## AuSn intermetallic (Pnma), (102) surface plane
ML-r²SCAN results
work function: 4.35 eV

## HfS₂(0001) [P-3m1]/TaON(100) [P2₁/c] heterostructure
ML-r2SCAN+rVV10 with HSE06 band edges results
valence offset (film less substrate): 0.89 eV